ML-r2SCAN gives HfAuBiTe$_4$ (Pnma) a clamped-ion permittivity ε$_∞$ computed with the r2SCAN functional of 16.6. ML-HSEsol predicts that MgCdTe2 (Pmn21) has an ion-clamped dielectric constant of 5.90. ML-r2SCAN+U and HSE06 predicts that CrV$_2$BaO$_2$F$_8$ (C2/c) has an ion-clamped dielectric constant of 2.85. ML-r2SCAN and r2SCAN+rVV10 predicts that AgLaBaTe$_3$ (Cmcm) has an ion-clamped dielectric constant of 7.61. ML-HSE06, on the structure from r2SCAN predicts that InZrTaN₄ (indium zirconium tantalum nitride) (Imma) has an ε$_∞$ (HSE06) of 8.4. ML-r2SCAN predicts that Rh$_2$Rb$_3$I$_9$ (P$\bar{3}$m1) has an ion-clamped dielectric constant of 5.33. ML-PBEsol+U gives Mg3TiO4 (I4/mmm) an ion-clamped dielectric constant of 4.31. ML-r2SCAN gives AgTiO2F (Ima2) a clamped-ion permittivity ε$_∞$ computed with the r2SCAN functional of 5.58.